Machine-learning estimates, not calculations

{"formula": "cubic ScNiBi(110)/tetragonal cadmium tin arsenide (110) stack", "xc": "surrogate r2SCAN+rVV10", "work of separation [J/m²]": 1.88}
{"formula": "Mg(0001) on Mo2N(101) (anti-anatase structure)", "xc": "surrogate r2SCAN+rVV10", "remark": "this method has passed no lab check, and failed one on pairs that react", "work of separation [J/m²]": 2.52}
{"formula": "cubic lead(110)/hexagonal aluminum nitride (10-10) stack", "xc": "surrogate r2SCAN+rVV10", "remark": "this method failed a lab check: work of separation", "work of separation [J/m²]": 1.06}
{"formula": "P6/mmm SrAg5(10-10) on Pnma Ir3Si4(100)", "xc": "surrogate r2SCAN+rVV10", "work of separation [J/m²]": 2.1}
{"formula": "tetragonal pentatungsten trisilicide (100)/tetragonal Na2HgO2(001) stack", "xc": "surrogate r2SCAN+rVV10", "remark": "this method failed a lab check: work of separation", "work of separation [J/m²]": 2.29}
{"formula": "cubic LaPd3(111)/cubic Mo3Ge(111) stack", "xc": "surrogate r2SCAN+rVV10", "work of separation [J/m²]": 2.93}
{"formula": "Fm-3m NiSi2(111) on Im-3m Mo(100)", "xc": "surrogate r2SCAN+rVV10", "work of separation [J/m²]": 4.63}
{"formula": "orthorhombic Ti2Se(100)/tetragonal Nb4O5(100) stack", "xc": "surrogate r2SCAN+rVV10", "work of separation [J/m²]": 3.78}
{"formula": "trigonal ditantalum nitride (10-10)/hexagonal Mn5Ge3(10-10) stack", "xc": "surrogate r2SCAN+rVV10", "work of separation [J/m²]": 3.06}
{"formula": "cubic trichromium silicide (111)/hexagonal molybdenum ditelluride (0001) stack", "xc": "surrogate r2SCAN+rVV10", "remark": "this method failed a lab check: work of separation", "work of separation [J/m²]": 1.72}
{"formula": "orthorhombic nickel diantimonide (010)/monoclinic zinc diarsenide (100) stack", "xc": "surrogate r2SCAN+rVV10", "remark": "this method failed a lab check: work of separation", "work of separation [J/m²]": 0.66}
{"formula": "cubic niobium-tin(110)/rhombohedral boron subphosphide (10-11) stack", "xc": "surrogate r2SCAN+rVV10", "remark": "this method failed a lab check: work of separation", "work of separation [J/m²]": 5.68}
{"formula": "orthorhombic Pd3S(111)/cubic gallium nitride (110) stack", "xc": "surrogate r2SCAN+rVV10", "remark": "this method failed a lab check: work of separation", "work of separation [J/m²]": 2.03}
{"formula": "C2/m Nb2Se(001) on Pm-3n V3Sn(100)", "xc": "surrogate r2SCAN+rVV10", "work of separation [J/m²]": 1.93}
{"formula": "cubic LaMg(111)/silica(100) [I-42d] stack", "xc": "surrogate r2SCAN+rVV10", "remark": "this method failed a lab check: work of separation", "work of separation [J/m²]": 2.8}
{"formula": "P4/nmm PbClF(001) on P-3m1 Ge2As2Te5(0001)", "xc": "surrogate r2SCAN+rVV10", "work of separation [J/m²]": 0.21}
{"formula": "hexagonal Ti3Se4(11-20)/tetragonal Nb4N5(100) stack", "xc": "surrogate r2SCAN+rVV10", "work of separation [J/m²]": 1.18}
{"formula": "cubic VTc(110)/orthorhombic dimolybdenum carbide (101) stack", "xc": "surrogate r2SCAN+rVV10", "work of separation [J/m²]": 4.81}
{"formula": "cubic sodium(110)/hexagonal BaAg5(11-21) stack", "xc": "surrogate r2SCAN+rVV10", "work of separation [J/m²]": 0.96}
{"formula": "lead(111)/silicon nitride (10−10) (α-silicon nitride type)", "xc": "surrogate r2SCAN+rVV10", "remark": "this method failed its lab check", "work of separation [J/m²]": 1.24}
{"formula": "orthorhombic BaPd(010)/rhombohedral strontium orthovanadate (0001) stack", "xc": "surrogate r2SCAN+rVV10", "remark": "this method failed a lab check: work of separation", "work of separation [J/m²]": 0.88}
{"formula": "orthorhombic lanthanum scandate (100)/monoclinic SrBiO3(010) stack", "xc": "surrogate r2SCAN+rVV10", "work of separation [J/m²]": 2.27}
{"formula": "palladium(111)/lithium metasilicate-structured lithium metasilicate (100)", "xc": "surrogate r2SCAN+rVV10", "remark": "this method failed a lab check: a work of adhesion's change between two substrates", "work of separation [J/m²]": 0.65}
{"formula": "rhombohedral Zr3O(0001)/cubic ScNi2(111) stack", "xc": "surrogate r2SCAN+rVV10", "work of separation [J/m²]": 4.51}
{"formula": "P4/mmm SrNb4O6(001) on Fm-3m CaSe(100)", "xc": "surrogate r2SCAN+rVV10", "remark": "this method failed a lab check: work of separation", "work of separation [J/m²]": 1.48}
{"formula": "cubic NiMnSb(111)/orthorhombic magnesium orthosilicate (100) stack", "xc": "surrogate r2SCAN+rVV10", "remark": "this method failed a lab check: work of separation", "work of separation [J/m²]": 1.26}
{"formula": "trigonal Sb2Te(0001)/hexagonal Ta5N6(0001) stack", "xc": "surrogate r2SCAN+rVV10", "work of separation [J/m²]": 1.72}
{"formula": "rhodium(001)/B-terminated aluminium diboride-structured vanadium diboride (0001)", "xc": "surrogate r2SCAN+rVV10", "remark": "this method has passed no lab check, and failed one on pairs that react", "work of separation [J/m²]": 5.28}
{"formula": "P63/mmc Ti3AlC2(0001) on C2/c SrAl4O7(100)", "xc": "surrogate r2SCAN+rVV10", "remark": "this method failed a lab check: work of separation", "work of separation [J/m²]": 2.1}
{"formula": "I4/mcm Fe2B(001) on R-3c TeO3(01-12)", "xc": "surrogate r2SCAN+rVV10", "remark": "this method failed a lab check: work of separation", "work of separation [J/m²]": 5.03}
{"formula": "cubic V3Sn(100)/trigonal Co2AlSi2(0001) stack", "xc": "surrogate r2SCAN+rVV10", "work of separation [J/m²]": 3.6}
{"formula": "hexagonal Ti2InN(0001)/trigonal lanthanum oxysulfide (01-11) stack", "xc": "surrogate r2SCAN+rVV10", "remark": "this method failed a lab check: work of separation", "work of separation [J/m²]": 1.92}